Estimates for ideal, clean interfaces

{"compound": "I4/mmm TiGa3(001) on Pnnm CuSe2(010)", "method": "ML-estimated r²SCAN+rVV10", "work of separation [J/m²]": 2.3}